ML estimates:

Crystal & Space group & Functional & Result \\
\hline
orthorhombic SrCdO2 & Pnma & ML-r²SCAN & hole mass 1.60 mₑ \\
Sr3V4Zn3O16 & C2/c & ML-r²SCAN & hole mass 6.4 mₑ \\
monoclinic LaBi3O6 & Cm & ML-r²SCAN+rVV10 & hole mass 2.38 mₑ \\
rhombohedral AuIn3Te5 & R3 & ML-r²SCAN+rVV10 & hole mass 0.67 mₑ \\
triclinic C16H12Br2N4Zn & P-1 & ML-r²SCAN+rVV10 & hole mass 6.1 mₑ \\
monoclinic C12H12O2Sb2 & P21 & ML-r²SCAN+rVV10 & hole mass 3.7 mₑ \\
Ge3H8C6IN5 & Pnma & ML-r²SCAN+rVV10 & hole mass 2.57 mₑ \\
Na2HfS3 & C2/m & ML-r²SCAN+rVV10 & hole mass 1.07 mₑ \\
monoclinic La4Te2SeS2O & C2/c & ML-r²SCAN+rVV10 & hole mass 0.83 mₑ \\
trigonal Pb2Bi2Te2Se3 & P-3m1 & ML-r²SCAN+rVV10 & hole mass 0.243 mₑ \\
Rb2MgWO2(AsO4)2 & P1 & ML-r²SCAN & hole mass 12.2 mₑ \\
monoclinic RbAlP2S7 & C2 & ML-r²SCAN+rVV10 & hole mass 2.12 mₑ \\
RbAgBr6 & P-1 & ML-r²SCAN+rVV10 & hole mass 1.57 mₑ \\
orthorhombic RbTl2MgF5 & Immm & ML-r²SCAN & hole mass 1.95 mₑ \\
HfGa2AgI4Cl7 & Cc & ML-r²SCAN+rVV10 & hole mass 5.8 mₑ \\
hexagonal NOF3 & P63mc & ML-r²SCAN & hole mass 13.9 mₑ \\
orthorhombic Sr2Ga2O5 & Ima2 & ML-r²SCAN+rVV10, averaged at 300 K & direction-averaged hole mass 1.08 mₑ \\
MgCrP2O7 & P-1 & ML-r²SCAN+U & hole mass 23.3 mₑ \\
Ca2Mg3Ge10B10O40 & P-1 & ML-r²SCAN+rVV10 & hole mass 9.5 mₑ \\
H20C27O5F8 & Cmce & ML-r²SCAN & hole mass 9.8 mₑ \\
rhombohedral KCuH2 & R-3m & ML-r²SCAN & hole mass 1.88 mₑ \\
TlMg2(SeO3)2(OH) & P21/c & ML-r²SCAN & hole mass 5.3 mₑ \\
AgCd5Cl12 & C2/m & ML-r²SCAN+rVV10 & hole mass 5.4 mₑ \\
C13H9UN2O2 & P-1 & ML-r²SCAN+rVV10 & hole mass 13.0 mₑ \\